Surrogate-model predictions

rutile TiO2 (space group P42/mnm), Ag replacing a Ti atom paired with Ta in place of one Ti atom; estimated HSE06; binding energy (Fermi level at the host's own trapped hole's level): 0.02 eV
bixbyite In2O3, vacancy-assisted Cl on O sites (with V_O) [+1]; ML-HSE06; migration barrier: 2.73 eV
h-BN (space group P63/mmc), Ba on the B sublattice adjacent to the Ge_B substitutional defect; ML-predicted HSE06; binding energy (positive if they attract) (Ba_B(-1) + Ge_B(-1) → Ba_B–Ge_B(-2)): -0.05 eV
4H-SiC, nearest-neighbor pair of a Li interstitial and Ti in place of one Si atom; ML-estimated HSE06 (remark: shallow levels aren't counted); CBM-referenced depth of ε(+1/0): 0.78 eV
antiferrodistortive SrTiO3, nearest-neighbour pair of a single Cl atom replacing O and Sc at a site normally held by Sr; ML-predicted HSE06; binding energy (positive if they attract) (Cl_O(+1) + Sc_Sr(0) → Cl_O–Sc_Sr(+1)): 0.07 eV
diamond cubic Si, Bi occupying one Si site immediately neighbouring Ag at a site normally held by Si; estimated HSE06 (remark: shallow levels aren't counted); 0/-1 charge-state transition energy above the VBM: 0.74 eV
wurtzite GaN (space group P63mc), complex of a selenium atom occupying a nitrogen site and interstitial fluorine; surrogate HSE06 (remark: shallow levels aren't counted); +2/0 thermodynamic level (from VBM): 0.23 eV
monoclinic Ga2O3, Zn on Ga's site next to interstitial Cu; estimated HSE06 (remark: shallow levels aren't counted); energy of the +2/+1 transition above the valence band top: 0.34 eV
θ-Al2O3 (space group C2/m), complex of a single Hf atom replacing Al and Be occupying one Al site at nearest-neighbour separation; surrogate HSE06; reaction energy gain for Be_Al(-1) + Hf_Al(0) → Be_Al–Hf_Al(-1): 0.32 eV
orthorhombic Si2N2O, P-on-Si substitution next to Li substituting for Si; surrogate HSE06 (remark: shallow levels aren't counted); energy of the +1/0 transition above the valence band top: 0.69 eV
crystalline InGaZnO4, with Ga and Zn ordered in rows, nearest-neighbor pair of a Sc_Ga substitution and B substituting for In; surrogate HSE06; binding energy (Fermi level at mid-gap): 0.24 eV
monoclinic ZrO2 (space group P21/c), nearest-neighbour configuration of C substituting for Zr and one Na atom in place of a host Zr atom; ML-HSE06 (remark: shallow levels aren't counted); 0/-1 level relative to the VBM: 0.91 eV
monoclinic HfO2 (space group P21/c), In_Hf-Fe_i complex; ML-HSE06 (remark: shallow levels aren't counted); ε(+2/+1) − E_V: 2.16 eV
α-quartz SiO2, Ga_O-S_O pair; estimated HSE06 (remark: shallow levels aren't counted); position of the +3/+2 level above the VBM: 1.53 eV
zinc-blende GaAs (space group F-43m), single Ga vacancy with Mn at a site normally held by Ga as its nearest neighbour; surrogate HSE06; E_B (neutral): 0.38 eV
diamond-cubic germanium (space group Fd-3m), complex formed by vanadium at a substitutional site and interstitial H; surrogate HSE; E_bind (positive = bound) for vanadium_{Ge}⁻ + H_{i}⁺ ⇌ (vanadium_{Ge}-H_{i})⁰: 1.19 eV